compound; space group; functional; bulk resistivity at room temperature [μΩ cm]
CaZrTa2Ga5Mo2; Cmcm; ML-r2SCAN; 56
In4 Pd1 Y1; Cmcm; ML-r2SCAN; 23.1
C2 Mn1 Mo2; P4/mbm; ML-PBEsol; 60
Fe1 Mn1 Se4; R-3; ML-PBEsol; 110
Mn; Pm-3n; ML-r2SCAN; 93
Ge1 Si1 Yb1; Pnma; ML-PBEsol; 34.7
In3 Li3 Sr1; Pmmn; ML-PBEsol with spin–orbit coupling; 33.7
Al1 Ca1 Co2 P1; I4mm; ML-r2SCAN; 14.7
Fe4 Ni3 Pd1; P4/mmm; ML-r2SCAN; 4.14
Gd1 Pd2; Fd-3m; ML-PBEsol with spin–orbit coupling; 32.4
Bi1 Cs2 Sb1 Ta2; I4/mmm; ML-r2SCAN; 72
CaHg; Pm-3m; ML-PBEsol with spin–orbit coupling; 13.7